Compound	Symmetry	Theory	Reflectance at a wavelength of 633 nm [%]
ScIr5As	P4/mmm	ML-r2SCAN	56.1
Sr2PtP3	Fmmm	ML-r2SCAN	36.0
Ni2Rh2Zn	C2/m	ML-r2SCAN	70.0
Co3Mg2	R-3m	ML-r2SCAN	60.9
Cr3GeC	Cmcm	ML-r2SCAN	52.4
BaLa3Ta3ZnGe6	Cmcm	ML-r2SCAN	46.8
La4Y3ScTe8	R-3m	ML-r²SCAN+rVV10	31.0
Ti4HgTe2P	P-6m2	ML-r2SCAN	47.1